According to ML-r2SCAN, B4MnV5 (P4/mmm, #123) has a reflectance at a wavelength of 450 nm of 51.9 %.